compound & symmetry & case & functional & remark & formation energy ΔE$_{f}$ with the Fermi level at the center of the bandgap [eV] \\
\hline
KNaS & Pnma & V$_{S}$ center, growth conditions giving the lowest defect formation energy & ML-r²SCAN+rVV10 with HSE06 band edges & further charges may be stable & 0.04 \\